| compound | functional | remark | elastic modulus (E) [GPa] |
|---|---|---|---|
| amorphous In60Ge23Ti11Sn6 oxide | ML-r2SCAN+rVV10 | a learned potential made the glass | 103 |
| a-Zr$_{57}$La$_{35}$Si$_8$ | ML-r2SCAN | a learned potential made the glass; the modulus is about 15% above a fully relaxed glass's | 46 |
| a-Cu$_{56}$Ti$_{24}$Y$_{10}$W$_{10}$ | ML-r2SCAN | a learned potential made the glass; the modulus is about 15% above a fully relaxed glass's | 87 |
| amorphous Si85P10B5 oxide | ML-r2SCAN+rVV10 | a learned potential made the glass | 61 |
| a-Sr$_{75}$Al$_{21}$B$_4$ | ML-r2SCAN | a learned potential made the glass; the modulus is about 15% above a fully relaxed glass's | 18 |
| amorphous Mo88H12 at 2.359 g/cm³ | ML-r2SCAN+rVV10 | a learned potential made the glass | 200 |
| a-Fe$_{60}$P$_{20}$W$_{11}$Cr$_9$ | ML-r2SCAN | a learned potential made the glass; the modulus is about 15% above a fully relaxed glass's | 152 |
| amorphous Si86W14 oxynitride with 7% N | ML-r2SCAN+rVV10 | a learned potential made the glass | 68 |
| melt-quenched amorphous 43MgO-31SiO$_2$-26PbO (mol%) | ML-r2SCAN+rVV10 | a learned potential made the glass | 68 |
| melt-quenched amorphous 65.9SnO$_2$-24.2ZnO-6.6Al$_2$O$_3$-3.3Ga$_2$O$_3$ (mol%) | ML-r2SCAN+rVV10 | a learned potential made the glass | 126 |
| melt-quenched amorphous B$_{63}$N$_{22}$H$_{15}$ (mass density 1.816 g cm⁻³) | ML-r2SCAN+rVV10 | a learned potential made the glass | 146 |
| a-W$_{76}$Zr$_{20}$Al$_4$ | ML-r2SCAN | a learned potential made the glass; the modulus is about 15% above a fully relaxed glass's | 166 |
| amorphous As31Zr10Ga6In53 | ML-r2SCAN+rVV10 | a learned potential made the glass | 50 |
| melt-quenched amorphous 59.9SnO$_2$-15.3Al$_2$O$_3$-12.1In$_2$O$_3$-12.7ZnO (mol%) | ML-r2SCAN+rVV10 | a learned potential made the glass | 129 |
| melt-quenched amorphous 29.4In$_2$O$_3$-29.4Ga$_2$O$_3$-41.3SnO$_2$ (mol%) | ML-r2SCAN+rVV10 | a learned potential made the glass | 118 |
| melt-quenched amorphous Hf$_{0.91}$Lu$_{0.09}$O$_{0.782}$N$_{0.782}$ | ML-r2SCAN+rVV10 | a learned potential made the glass | 162 |
| amorphous Si52B17Al16Ti15 oxide | ML-r2SCAN+rVV10 | a learned potential made the glass | 62 |
| melt-quenched amorphous Al$_{0.55}$Mg$_{0.37}$B$_{0.08}$O$_{1.163}$N$_{0.101}$ | ML-r2SCAN+rVV10 | a learned potential made the glass | 133 |
| melt-quenched amorphous Sb$_{20}$Ga$_{16}$Si$_7$Se$_{57}$ | ML-r2SCAN+rVV10 | a learned potential made the glass | 24 |
| melt-quenched amorphous N$_{37}$Si$_{30}$H$_{27}$O$_6$ (mass density 2.617 g cm⁻³) | ML-r2SCAN+rVV10 | a learned potential made the glass | 152 |
| melt-quenched amorphous Sn$_{15}$P$_{12}$Se$_{73}$ | ML-r2SCAN+rVV10 | a learned potential made the glass | 16 |
| a-Fe$_{53}$Nb$_{16}$Si$_{24}$B$_7$ | ML-r2SCAN | a learned potential made the glass; the modulus is about 15% above a fully relaxed glass's | 164 |
| melt-quenched amorphous 37Al$_2$O$_3$-32.9ZrO$_2$-30.1HfO$_2$ (mol%) | ML-r2SCAN+rVV10 | a learned potential made the glass | 149 |
| amorphous In51Hf25Sb24 oxide | ML-r2SCAN+rVV10 | a learned potential made the glass | 115 |
| melt-quenched amorphous 63.9HfO$_2$-22.4La$_2$O$_3$-13.6Al$_2$O$_3$ (mol%) | ML-r2SCAN+rVV10 | a learned potential made the glass | 114 |
| melt-quenched amorphous 72.6SiO$_2$-27.4Y$_2$O$_3$ (mol%) | ML-r2SCAN+rVV10 | a learned potential made the glass | 88 |
| melt-quenched amorphous Bi$_{0.52}$Hf$_{0.48}$O$_{1.16}$N$_{0.387}$ | ML-r2SCAN+rVV10 | a learned potential made the glass | 87 |
| melt-quenched amorphous Nb$_{0.87}$Ba$_{0.13}$O$_{1.058}$N$_{0.831}$ | ML-r2SCAN+rVV10 | a learned potential made the glass | 103 |
| amorphous In16Ge13As4Se67 | ML-r2SCAN+rVV10 | a learned potential made the glass | 21 |
| melt-quenched amorphous 49.3Bi$_2$O$_3$-50.7ZnO (mol%) | ML-r2SCAN+rVV10 | a learned potential made the glass | 48 |
| amorphous Sn59Hf19Ga16S6 oxide | ML-r2SCAN+rVV10 | a learned potential made the glass | 126 |
| amorphous Si71Co19In10 oxide | ML-r2SCAN+rVV10 | a learned potential made the glass | 65 |